Learned estimates of DFT results for known or invented materials (not calculations):

According to an ML model of a dielectric-dependent hybrid with spin–orbit coupling, the PbTiO3/PbTixGe1−xO3 (x = 0.25) heterojunction (substrate: KSbO3(001)) (remark: this method failed a lab check) has a conduction band offset of the second layer with respect to the first layer of 0.0 eV.
According to an ML model of a dielectric-dependent hybrid with spin–orbit coupling, the β-(AlxIn1−x)2O3 (x = 0.75)/β-AlInxGa1−xO3 (x = 0.5) heterojunction (substrate: β-Al0.75Ga1.25O3(010)) (remark: this method failed a lab check) has a conduction band offset of the second layer with respect to the first layer of -0.8 eV.
At the ML model of a dielectric-dependent hybrid with spin–orbit coupling level, β-Al1.25In0.25Ga0.5O3/β-Al0.75Ga1.25O3 on β-AlIn0.5Ga0.5O3(010) (remark: this method failed a lab check) shows a conduction band offset of the second layer with respect to the first layer of 0.0 eV.
At the ML model of a dielectric-dependent hybrid with spin–orbit coupling level, the KTaxNb1−xO3 (x = 0.25)/BaxPb1−xTiO3 (x = 0.5) heterojunction (substrate: PbSn0.5Ti0.5O3(001)) (remark: this method failed a lab check) shows a conduction band offset of the second layer with respect to the first layer of 0.3 eV.
At the ML model of a dielectric-dependent hybrid with spin–orbit coupling level, the KTaO3/BiLuO3 heterojunction (substrate: LaInO3(001)) (remark: this method failed a lab check) shows a conduction band offset of the second layer with respect to the first layer of 0.9 eV.
At the ML model of a dielectric-dependent hybrid with spin–orbit coupling level, the KTaxSb1−xO3 (x = 0.5)/BiYO3 heterojunction (substrate: K0.5Na0.5Nb0.5Sb0.5O3(001)) (remark: this method failed a lab check) shows a conduction band offset of the second layer with respect to the first layer of -0.1 eV.
According to an ML model of a dielectric-dependent hybrid with spin–orbit coupling, LaScO3/K0.5Ag0.5Nb0.5Sb0.5O3 on LaInO3(001) (remark: this method failed a lab check) has a conduction band offset of the second layer with respect to the first layer of -2.3 eV.
According to an ML model of a dielectric-dependent hybrid with spin–orbit coupling, the β-Al0.5In0.25Ga1.25O3/β-AlInxGa1−xO3 (x = 0.5) heterojunction (substrate: β-Al0.5Ga1.5O3(001)) (remark: this method failed a lab check) has a conduction band offset of the second layer with respect to the first layer of -0.1 eV.
At the ML model of a dielectric-dependent hybrid with spin–orbit coupling level, PbZr0.75Ti0.25O3/Sr0.5Pb0.5Hf0.75Ti0.25O3 on SrZr0.25Hf0.75O3(001) (remark: this method failed a lab check) shows a conduction band offset of the second layer with respect to the first layer of 0.3 eV.
According to an ML model of a dielectric-dependent hybrid with spin–orbit coupling, the β-(AlxGa1−x)2O3 (x = 0.375)/β-(AlxGa1−x)2O3 (x = 0.625) heterojunction (substrate: β-Ga2O3(−201)) (remark: this method failed a lab check) has a conduction band offset of the second layer with respect to the first layer of 0.4 eV.
At the ML model of a dielectric-dependent hybrid with spin–orbit coupling level, the LaScO3/CaxPb1−xSnO3 (x = 0.5) heterojunction (substrate: SrSnO3(001)) (remark: this method failed a lab check) shows a conduction band offset of the second layer with respect to the first layer of -2.2 eV.
At the ML model of a dielectric-dependent hybrid with spin–orbit coupling level, the SrHfO3/LaLuO3 heterojunction (substrate: Sr0.5Ca0.5Zr0.75Ti0.25O3(001)) (remark: this method failed a lab check) shows a conduction band offset of the second layer with respect to the first layer of 1.1 eV.
According to an ML model of a dielectric-dependent hybrid with spin–orbit coupling, the NaSbO3/AgNbxSb1−xO3 (x = 0.25) heterojunction (substrate: KSbO3(001)) (remark: this method failed a lab check) has a conduction band offset of the second layer with respect to the first layer of 0.1 eV.
According to an ML model of a dielectric-dependent hybrid with spin–orbit coupling, the β-Al0.5In0.25Ga1.25O3/β-(AlxGa1−x)2O3 (x = 0.25) heterojunction (substrate: β-Al0.25Ga1.75O3(−201)) (remark: this method failed a lab check) has a conduction band offset of the second layer with respect to the first layer of 0.1 eV.
At the ML model of a dielectric-dependent hybrid with spin–orbit coupling level, the β-AlInxGa1−xO3 (x = 0.25)/β-AlGaO3 heterojunction (substrate: β-Al0.5Ga1.5O3(001)) (remark: this method failed a lab check) shows a conduction band offset of the second layer with respect to the first layer of 0.4 eV.
At the ML model of a dielectric-dependent hybrid with spin–orbit coupling level, the SrSnO3/LaAlxSc1−xO3 (x = 0.25) heterojunction (substrate: PbGeO3(001)) (remark: this method failed a lab check) shows a conduction band offset of the second layer with respect to the first layer of 2.2 eV.
According to an ML model of a dielectric-dependent hybrid with spin–orbit coupling, the β-(AlxIn1−x)2O3 (x = 0.75)/β-AlInxGa1−xO3 (x = 0.25) heterojunction (substrate: β-Al0.25Ga1.75O3(−201)) (remark: this method failed a lab check) has a conduction band offset of the second layer with respect to the first layer of -0.4 eV.
At the ML model of a dielectric-dependent hybrid with spin–orbit coupling level, the BaxSr1−xHfO3 (x = 0.5)/BiAlxSc1−xO3 (x = 0.25) heterojunction (substrate: Sr0.5Pb0.5TiO3(001)) (remark: this method failed a lab check) shows a conduction band offset of the second layer with respect to the first layer of -1.2 eV.
At the ML model of a dielectric-dependent hybrid with spin–orbit coupling level, the PbZrxTi1−xO3 (x = 0.75)/BaSnxTi1−xO3 (x = 0.25) heterojunction (substrate: BaSnO3(001)) (remark: this method failed a lab check) shows a conduction band offset of the second layer with respect to the first layer of -0.7 eV.
According to an ML model of a dielectric-dependent hybrid with spin–orbit coupling, the β-Al1.25In0.5Ga0.25O3/β-Ga2O3 heterojunction (substrate: β-Al0.5In0.5GaO3(010)) (remark: this method failed a lab check) has a conduction band offset of the second layer with respect to the first layer of -0.5 eV.
According to an ML model of a dielectric-dependent hybrid with spin–orbit coupling, the SrSnO3/CaZrO3 heterojunction (substrate: NaTaO3(001)) (remark: this method failed a lab check) has a conduction band offset of the second layer with respect to the first layer of 1.9 eV.
According to an ML model of a dielectric-dependent hybrid with spin–orbit coupling, the SrxPb1−xSnO3 (x = 0.5)/PbZrxSn1−xO3 (x = 0.5) heterojunction (substrate: PbZr0.25Sn0.75O3(001)) (remark: this method failed a lab check) has a conduction band offset of the second layer with respect to the first layer of 0.6 eV.
According to an ML model of a dielectric-dependent hybrid with spin–orbit coupling, KTaO3/AgNbO3 on KNbO3(001) (remark: this method failed a lab check) has a conduction band offset of the second layer with respect to the first layer of -0.6 eV.
According to an ML model of a dielectric-dependent hybrid with spin–orbit coupling, the NaTaO3/BiAlxSc1−xO3 (x = 0.25) heterojunction (substrate: SrTiO3(001)) (remark: this method failed a lab check) has a conduction band offset of the second layer with respect to the first layer of 0.1 eV.